Q: What does ML-r2SCAN+rVV10 with HSE06 band edges give for a NaCl-type indium monotelluride (111)/cubic SiGe (110) stack (remark: this method failed a lab check)?
A: The electron injection barrier is 0.86 eV.

Q: What does ML-r2SCAN+rVV10 with HSE06 band edges give for a cubic rhodium silicide (100)/orthorhombic cobalt sulfarsenide (010) stack (remark: this method failed a lab check)?
A: The electron injection barrier is 0.75 eV.

Q: What does ML-r2SCAN+rVV10 with HSE06 band edges give for a CrB-type nickel monoboride (010)/rhombohedral In5Cl9 (10-11) stack (remark: this method failed a lab check)?
A: The electron injection barrier is 1.20 eV.

Q: What does ML-r2SCAN+rVV10 with HSE06 band edges give for Fm-3m Al(111) on P42/nmc ZrO2(001) (remark: this method failed a lab check)?
A: The electron injection barrier is 0.86 eV.